Q: What does ML-r2SCAN+rVV10 give for BL WS2 (SG #160) (remark: this method failed a lab check)?
A: The work of separation is 0.34 J/m².

Task: estimate the ML-r2SCAN+rVV10 result for MoTe3 (2L) (remark: this method failed a lab check).
Answer: work of separation 0.36 J/m²

Task: estimate the ML-r2SCAN+rVV10 result for AsCl3 (2L) (remark: this method failed a lab check).
Answer: work of separation 0.17 J/m²

Q: What does ML-r2SCAN+rVV10 give for MoCdTeO6 (2L) (remark: this method failed a lab check)?
A: The work of separation is 0.55 J/m².

Task: estimate the ML-r2SCAN+rVV10 result for SbS2 (2L) (remark: this method failed a lab check).
Answer: work of separation 0.32 J/m²

Q: What does ML-r2SCAN+rVV10 give for NaW2O2Br6 (2L) (remark: this method failed a lab check)?
A: The work of separation is 0.24 J/m².

Task: estimate the ML-r2SCAN+rVV10 result for MoTeBr (2L) (remark: this method failed a lab check).
Answer: work of separation 0.28 J/m²

Task: estimate the ML-r2SCAN+rVV10 result for Ni2SbSe2 (2L) (remark: this method failed a lab check).
Answer: work of separation 0.49 J/m²

Q: What does ML-r2SCAN+rVV10 give for LiReO2F4 (2L) (remark: this method failed a lab check)?
A: The work of separation is 0.30 J/m².

Q: What does ML-r2SCAN+rVV10 give for BL VTe2Br2 (SG #12) (remark: this method failed a lab check)?
A: The work of separation is 0.24 J/m².

Task: estimate the ML-r2SCAN+rVV10 result for GeP2S6 (2L) (remark: this method failed a lab check).
Answer: work of separation 0.26 J/m²

Q: What does ML-r2SCAN+rVV10 give for CrAgP2S6 (2L) (remark: this method failed a lab check)?
A: The work of separation is 0.25 J/m².

Q: What does ML-r2SCAN+rVV10 give for bilayer FeAs (remark: this method failed a lab check)?
A: The work of separation is 0.41 J/m².

Task: estimate the ML-r2SCAN+rVV10 result for La2PI2 (2L) (remark: this method failed a lab check).
Answer: work of separation 0.21 J/m²

Q: What does ML-r2SCAN+rVV10 give for CoBr3 (2L) (remark: this method failed a lab check)?
A: The work of separation is 0.22 J/m².

Task: estimate the ML-r2SCAN+rVV10 result for HfTeS (2L) (remark: this method failed a lab check).
Answer: work of separation 0.28 J/m²

Q: What does ML-r2SCAN+rVV10 give for bilayer NiCl2O8 (remark: this method failed a lab check)?
A: The work of separation is 0.19 J/m².

Task: estimate the ML-r2SCAN+rVV10 result for NbBr2 (2L) (remark: this method failed a lab check).
Answer: work of separation 0.23 J/m²

Q: What does ML-r2SCAN+rVV10 give for Ga2S5 (2L) (remark: this method failed a lab check)?
A: The work of separation is 0.29 J/m².

Q: What does ML-r2SCAN+rVV10 give for bilayer LaTe2 (remark: this method failed a lab check)?
A: The work of separation is 0.36 J/m².

Q: What does ML-r2SCAN+rVV10 give for Nb3Cl8 (2L) (remark: this method failed a lab check)?
A: The work of separation is 0.23 J/m².

Task: estimate the ML-r2SCAN+rVV10 result for bilayer Li2S (remark: this method failed a lab check).
Answer: work of separation 0.30 J/m²

Task: estimate the ML-r2SCAN+rVV10 result for bilayer NaNbCl6 (remark: this method failed a lab check).
Answer: work of separation 0.22 J/m²

Task: estimate the ML-r2SCAN+rVV10 result for bilayer MnBr2 (remark: this method failed a lab check).
Answer: work of separation 0.20 J/m²